Properties predicted by machine learning (not first-principles results).

We ran ML-PBE0 on Zn3BeB6O13 (R3m) and found that its static ε_r is 7.